Within ML-r2SCAN+rVV10, P-3m1 SnS2(0001) covered by P63/mmc Ti2AlC(0001) (remark: this method failed a lab check) is found to have a work of separation of 4.4 J/m².
P63/mmc NbSe2(0001) on Pmmn Cu3Sn(001) was studied in ML-r2SCAN+rVV10 (remark: this method failed a lab check), where its work of separation equals 0.9 J/m².
Within ML-r2SCAN+rVV10, Fm-3m ThO2(110) covered by Cmcm ZrGe2(010), coincidence cell 2 (remark: this method failed a lab check) is found to have a work of separation of 1.5 J/m².
Within ML-r2SCAN+rVV10, I-42d CdSnAs2(100) covered by Fm-3m LiF(100) (remark: this method failed a lab check) is found to have a work of separation of 0.2 J/m².